Compound; Theory; Specific mass [g cm⁻³]
amorphous Ge26Si10Te64; an ML model of a learned potential; 4.98